Surrogate-model predictions

ML-r2SCAN+rVV10 gives Pm-3m NdHg(100) on Fd-3m LaPt2(110) an interfacial work of separation of 2.93 J/m².
ML-r2SCAN+rVV10 predicts that Pa-3 PdAs<sub>2</sub>(100) on top of Pm-3m VTc(100) has an interfacial work of separation of 3.71 J/m².
ML-r2SCAN+rVV10 predicts that Cmcm ScSi(001) on top of Pm-3m Ba<sub>3</sub>SnO(111) has an interfacial work of separation of 1.46 J/m².
ML-r2SCAN+rVV10 gives P6<sub>2</sub>22 TaGe<sub>2</sub>(0001) on top of P6<sub>3</sub>/mmc Cr<sub>2</sub>AlC(0001) an interfacial work of separation of 5.2 J/m².
ML-r2SCAN+rVV10 gives P63/mcm Sc5Si3(0001) on I4/mmm Pt2Si(101) an interfacial work of separation of 3.35 J/m².
ML-r2SCAN+rVV10 gives Cmmm Nb<sub>5</sub>B<sub>6</sub>(010) on top of Pm-3m YZn(100) an interfacial work of separation of 3.71 J/m².
ML-r2SCAN+rVV10 predicts that P-3m1 Ni<sub>2</sub>In<sub>3</sub>(10-10) on top of P6/mmm NbB<sub>2</sub>(11-20) has an interfacial work of separation of 2.9 J/m².
ML-r2SCAN+rVV10 gives Im-3m W(100) on top of R-3m RbTmO<sub>2</sub>(10-11) (remark: this method failed a lab check: work of separation) an interfacial work of separation of 0.74 J/m².
ML-r2SCAN+rVV10 predicts that the HfSi(210) (FeB type)–Ta(110) interface (remark: this method has passed no lab check, and failed one on pairs that react) has an interfacial work of separation of 4 J/m².
ML-r2SCAN+rVV10 predicts that Cmcm YGe(111) on top of Fm-3m Pd(111) has an interfacial work of separation of 3.51 J/m².
ML-r2SCAN+rVV10 gives Pm-3m NbRh3(100) on P-4m2 AlInP2(100) [zincblende (110)] (remark: this method failed a lab check: work of separation) an interfacial work of separation of 3.62 J/m².
ML-r2SCAN+rVV10 predicts that Im-3m Mo(111) on top of R-3m RbLaO<sub>2</sub>(10-14) (remark: this method failed a lab check: work of separation) has an interfacial work of separation of 1.28 J/m².
ML-r2SCAN+rVV10 predicts that Fm-3m TbAs(100) on Fdd2 Sr3As4(110) (remark: this method failed a lab check: work of separation) has an interfacial work of separation of 0.88 J/m².
ML-r2SCAN+rVV10 predicts that P2<sub>1</sub>/c Co<sub>2</sub>Al<sub>9</sub>(101) on top of 6H SiC(0001)A (remark: this method failed a lab check: work of separation) has an interfacial work of separation of 4.42 J/m².
ML-r2SCAN+rVV10 predicts that C2 Ni<sub>5</sub>Ge<sub>3</sub>(100) on top of Immm Nb<sub>3</sub>B<sub>4</sub>(001) has an interfacial work of separation of 4.82 J/m².
ML-r2SCAN+rVV10 predicts that Fd-3m NdPt2(100) on R-3c LaAlO3(01-12) (remark: this method failed a lab check: work of separation) has an interfacial work of separation of 2.84 J/m².
ML-r2SCAN+rVV10 gives the Y<sub>2</sub>Si<sub>2</sub>O<sub>7</sub>(111) (thortveitite type)–NiAl(110) interface (remark: this method failed a lab check: a work of adhesion's change between two substrates) an interfacial work of separation of 0.93 J/m².
ML-r2SCAN+rVV10 gives Fm-3m Fe3Si(110) on F-43m NdPdBi(110) (remark: this method failed a lab check: work of separation) an interfacial work of separation of 2.35 J/m².
ML-r2SCAN+rVV10 predicts that P2<sub>1</sub>/c Co<sub>2</sub>Al<sub>9</sub>(101) on top of P-3m1 CaCd<sub>2</sub>Sb<sub>2</sub>(0001) (remark: this method failed a lab check: work of separation) has an interfacial work of separation of 1.53 J/m².
ML-r2SCAN+rVV10 gives P4<sub>2</sub>/nmc ZrO<sub>2</sub>(100) on top of Pnma SnSe(100) an interfacial work of separation of 0.6 J/m².
ML-r2SCAN+rVV10 gives P6<sub>3</sub>/mmc Zr(10-11) on top of I4/mmm Ba<sub>2</sub>PbO<sub>4</sub>(001) (remark: this method failed a lab check: work of separation) an interfacial work of separation of 3.98 J/m².
ML-r2SCAN+rVV10 predicts that P-3m1 La<sub>2</sub>O<sub>3</sub>(0001) on top of P4/nmm ThOS(001) has an interfacial work of separation of 0.67 J/m².
ML-r2SCAN+rVV10 predicts that C2/m Ni<sub>3</sub>Sn<sub>4</sub>(100) on top of Fm-3m VN(100) has an interfacial work of separation of 1.95 J/m².
ML-r2SCAN+rVV10 predicts that Pm-3m TiRe(100) on top of Pm-3m RuAl(110) has an interfacial work of separation of 4.94 J/m².